Calculated results with some random noise added

* monoclinic ZrO2, complex of a C_O substitution and a F_i interstitial: approximate HSE06 (remark: C_O–F_i(+4) can rearrange into a lower defect; C_O–F_i can rearrange into a lower defect; F_i can rearrange into a lower defect) complex binding energy for total charge +4 2.25 eV
* 4H-SiC, nearest-neighbor pair of a F_i interstitial and a C interstitial: approximate HSE06 (remark: the host may rearrange around C_i–F_i(+3)) binding energy with the Fermi level at the valence band's top 2.28 eV
* hafnon, HfSiO4, In(i), q = +3: approximate HSE06 energy barrier for diffusion (excluding formation) (along [0 0 1]) 0.02 eV
* diamond cubic Si, Au_Si substitutional defect with the Li interstitial as its nearest neighbour: approximate HSE06 stabilization energy of the pair in Au_Si(-1) + Li_i(+1) + e⁻ → Au_Si–Li_i(-1) 1.02 eV
* monoclinic HfO2 (P21/c), Sc_Hf-V_O complex: approximate HSE06 location of ε(+2/+1) above the valence band edge 0.25 eV
* cuprite Cu2O, Pt in interstitial configuration carrying total charge 0: approximate r2SCAN (remark: The lowest form's or the saddle's largest moves, in the smaller cell and then in HSE06, add up to over 0.8 Å, so HSE06's value is less sure) kinetic barrier to long-range diffusion (in all three dimensions) 0.22 eV
* β-Si3N4, vacancy of Si next to interstitial H: approximate HSE06 (remark: the host may rearrange around v_Si–H_i(0); the host may rearrange around v_Si–H_i(-1)) ε(0/-1) above the valence band maximum 1.03 eV
* wurtzite ZnO (P63mc), S occupying one O site adjacent to the V_Zn defect: approximate HSE06 (remark: S_O–v_Zn can rearrange into a lower defect) transition level above valence band (0/-2) 1.55 eV
* cubic Y2O3 (Ia-3), Ca replacing an Y atom next to an O vacancy: approximate HSE06 (remark: the host may rearrange around Ca_Y(+1)) binding energy at E_F = the host's own trapped hole's level 0.37 eV
* wurtzite GaN, nearest-neighbor pair of interstitial F and a P_N substitution: approximate HSE06 (remark: F_i can rearrange into a lower defect) Fermi-level-dependent binding energy at the valence band's top 3.09 eV
* cubic BN, nearest-neighbour configuration of S occupying one N site and the Si-on-B substitution: approximate HSE06 binding energy (attraction positive) for S_N(+1) + Si_B(0) → S_N–Si_B(+1) -0.6 eV
* YOF (R-3m), Si migration by the vacancy mechanism, rhombohedral, on Y's site, paired with a vacancy of Y, charge -2: approximate HSE06 diffusion barrier (within the (0 0 1) plane) 3.17 eV
* rock-salt MgO, substitutional N on the O sublattice diffusing with a O vacancy, q = -1: approximate HSE06 migration enthalpy (in all three dimensions) 6.11 eV
* ZnS (F-43m), Ru on interstitial sites in charge state 0, zinc-blende, unpaired electrons: 2: approximate r2SCAN rate-limiting migration barrier (in all three dimensions) 0.56 eV
* zinc-blende InP (F-43m), P on In's site next to Sn on In's site: approximate HSE06 neutral binding energy 0.07 eV
* alpha-quartz SiO2 (P3221), one Li atom in an interstitial position next to an empty Si lattice site: approximate HSE06 (remark: the host may rearrange around v_Si–Li_i(0); the host may rearrange around v_Si–Li_i(-1)) location of ε(0/-1) above the valence band edge 2.91 eV
* SnO2 (P42/mnm), Y on the Sn site paired with a Sn vacancy [-5], rutile: approximate HSE06 (remark: r2SCAN's barrier changed by -0.40 eV from the smaller supercell to the larger, so it may not be converged in the cell's size; The guest and the vacancy have formal charges of one sign, so they may repel, and be kept together only by the definition) long-range migration barrier (in all three dimensions) 2.48 eV
* 2H-WS2 (P63/mmc), C_S-V_S pair: approximate HSE06 pair binding energy at total charge -1 0.53 eV
* α-quartz GeO2 (P3121), F occupying one O site as a nearest neighbour of F substituting for O: approximate HSE06 stabilization energy of the pair in F_O(+1) + F_O(+1) → F_O–F_O(+2) 0.08 eV
* orthorhombic Si2N2O, silicon vacancy: approximate HSE06 (remark: v_Si(-3) may not be converged; v_Si(-4) may not be converged; v_Si can rearrange into a lower defect) location of ε(-3/-4) above the valence band edge 4.63 eV
* 2H-MoS2 (P63/mmc), nearest-neighbor pair of titanium on the molybdenum site and a carbon atom occupying a sulfur site: approximate HSE06 transition level for 0/-1 relative to the VBM 0.55 eV
* diamond-cubic Ge, In in place of one Ge atom next to N in place of one Ge atom: approximate HSE06 (remark: at or just beyond a band edge in HSE06) -1/-2 charge-state transition energy above the VBM 0.65 eV
* TiO2, Cu interstitial [+1], rutile: approximate HSE06 diffusion barrier (along [0 0 1]) 0.65 eV
* SnO (P4/nmm), N on the O site paired with a O vacancy in the +1 charge state, tetragonal: approximate HSE06 migration barrier (within the (0 0 1) plane) 1.3 eV